Rough figures, taken from calculations and perturbed at random.

Next is a defect pair of a nitrogen-on-oxygen substitution and a titanium-on-hafnium substitution (NO–TiHf) in baddeleyite-type HfO2, where approximate HSE06 puts the binding energy (positive if they attract) (N_O(+2) + Ti_Hf(0) → N_O–Ti_Hf(+2)) at 0.74 eV.
For the top of the highest hop in which the guest moves of Ca migration by the vacancy mechanism in In2O3 (Ia-3, bixbyite, on In's site, paired with a vacancy of In, charge -4) (remark: The guest and the vacancy have formal charges of one sign, so they may repel, and be kept together only by the definition), approximate r²SCAN yields about 2.0 eV.
We report the approximate HSE06 transition level above valence band (0/-1) for B on Be's site next to a vacancy of Be in wurtzite BeO (P63mc) as about 1.47 eV.
Method: approximate HSE06+SOC; property: shift of the electron barrier; structure: P substituting for Si on the film side of the interface between Si and amorphous Ti0.50Si0.50 (sample 6, site 13, coordinated by 6 Ti and 2 Si); value: -0.10 eV.
As for the Cu Σ3(112) grain boundary with S substituted at the loose site, the segregation energy per defect with approximate r²SCAN comes out at -0.56 eV.
Based on approximate r²SCAN, the segregation energy (from the interior of In0.5Ga0.5As) for Bi incorporated on As or P sites at the In0.5Ga0.5As/InP(001) heterojunction interface (incorporated dose: 1.43x10^14 at/cm2) is estimated at about 0.0 eV.
This section concerns GaAs on Ge(001) with Pb incorporated on Ge sites at the interface (incorporated dose: 0.78x10^14 at/cm2), whose shift of the band offsets (GaAs less Ge) in approximate r²SCAN is 0.01 eV.
